{"compound": "Si3N4(0001) [P6_3/m] with a GaN(10-10) [P6_3mc] overlayer", "method": "ML-r2SCAN+rVV10", "remark": "this method failed a lab check", "work of separation [J/m²]": 2.93}
{"compound": "LuHfF7", "space_group": "P2_1/c", "method": "ML-r2SCAN", "energy of formation [eV/atom]": -3.92}
{"compound": "MgLa2SiAs4", "space_group": "I-42m", "system": "Mg on La's site", "method": "ML-r2SCAN with HSE06 band edges", "remark": "further charges may be stable", "transition level above valence band (0/-1) [eV]": 0.02}
{"compound": "Tl4Nb2O7", "space_group": "P-3m1", "system": "neutral O vacancy, O-rich", "method": "ML-r2SCAN+rVV10", "defect formation energy [eV]": 4.84}